According to ML-r2SCAN, La2Pd12Si7 (P-3) has a visible light transmittance of a 10 nm film of 30.1 %.